Rough figures, taken from calculations and perturbed at random

{"formula": "α-quartz SiO2", "case": "nearest-neighbour configuration of one Ga atom in place of a host Si atom and a single K interstitial", "xc": "approximate HSE06", "neutral binding energy [eV]": 7.02}
{"formula": "Ir", "case": "Sn_Ir bound to a nearest-neighbour Ir vacancy, fcc", "xc": "approximate r2SCAN", "diffusion barrier (in all three dimensions) [eV]": 2.98}
{"formula": "InP", "sg": "F-43m", "case": "vacancy-mediated La diffusion, zinc-blende, on In's site, paired with a vacancy of In, charge -3", "xc": "approximate r2SCAN", "remark": "The r2SCAN search in 216 sites also met a path whose top is at only about 1.9 eV", "hopping barrier for long-range diffusion (in all three dimensions) [eV]": 1.96}
{"formula": "rhombohedral LaAlO3", "case": "Ca on La's site next to a vacancy of La", "xc": "approximate HSE06", "remark": "Ca_La–v_La(-4) may not be converged", "energy released by the reaction Ca_La(-1) + v_La(-3) → Ca_La–v_La(-4) [eV]": 0.02}
{"formula": "diamond", "case": "Mg substituting for C paired with a missing C atom", "xc": "approximate HSE06", "remark": "Mg_C–v_C(-3) may not be converged", "energy released by the reaction Mg_C(-2) + v_C(-1) → Mg_C–v_C(-3) [eV]": 6.4}
{"formula": "In2O3", "sg": "Ia-3", "case": "-4 state of vacancy-assisted Be on In sites (with V_In), bixbyite", "xc": "approximate r2SCAN", "remark": "The guest and the vacancy have formal charges of one sign, so they may repel, and be kept together only by the definition", "activation energy for migration (in all three dimensions) [eV]": 1.78}
{"formula": "In0.5Ga0.5As, with In and Ga in alternate (001) planes (the real alloy is mostly random)", "case": "vacancy of As next to a vacancy of In", "xc": "approximate HSE06", "remark": "v_In can rearrange into a lower defect", "binding energy evaluated at the valence band's top [eV]": 1.48}
{"formula": "θ-Al2O3", "case": "complex of F replacing an O atom and Ga substituting for Al", "xc": "approximate HSE06", "binding energy with pair and constituents neutral [eV]": 1.49}
{"formula": "wurtzite GaN", "case": "As replacing a N atom next to Sc at a Ga site", "xc": "approximate HSE06", "equilibrium binding energy at the valence band's top [eV]": 0.27}
{"formula": "4H-SiC", "case": "first-neighbour pair formed by an extra C atom between lattice sites and substitutional Ga on the Si site", "xc": "approximate HSE06", "remark": "at or just beyond a band edge in HSE06", "+3/+1 level relative to the VBM [eV]": 0.55}
{"formula": "zinc-blende CdTe", "case": "In_Cd-V_Te complex", "xc": "approximate HSE06", "transition level for +3/+1 relative to the VBM [eV]": 0.82}
{"formula": "silicon", "case": "Zn on Si's site next to interstitial F", "xc": "approximate HSE06", "complex binding energy for total charge -1 [eV]": 1.22}
{"formula": "BN", "sg": "P63/mmc", "case": "migration of interstitial Cl, hexagonal, charge -1", "xc": "approximate r2SCAN", "migration enthalpy (within the (0 0 1) plane) [eV]": 0.27}
{"formula": "sinoite (Si2N2O)", "case": "C on N's site next to a vacancy of O", "xc": "approximate HSE06", "transition level above valence band (0/-1) [eV]": 3.44}
{"formula": "Y2O3", "case": "Sc substituting Y and migrating via a Y vacancy [-3], bixbyite", "xc": "approximate HSE06", "migration barrier (in all three dimensions) [eV]": 2.67}
{"formula": "m-ZrO2", "case": "Al on Zr's site next to Si on Zr's site", "xc": "approximate HSE06", "remark": "the host may rearrange around Al_Zr–Si_Zr(+2); the host may rearrange around Al_Zr(+1)", "reaction energy gain for Al_Zr(+1) + Si_Zr(+1) → Al_Zr–Si_Zr(+2) [eV]": 0.42}